Formula & Symmetry & Functional & g(E$_{F}$) [per eV per atom] \\
\hline
Zn$_{3}$MgCa$_{2}$Si$_{4}$ & P$\bar{4}$m2 & ML-r2SCAN & 0.180 \\
Ba$_{3}$Ge$_{5}$ & Cmcm & ML-r2SCAN & 0.439 \\
Ag$_{6}$TlK$_{2}$Te$_{2}$O$_{4}$ & Cm & ML-r2SCAN & 0.203 \\
AuNi$_{6}$W & Pmm2 & ML-r2SCAN & 0.696 \\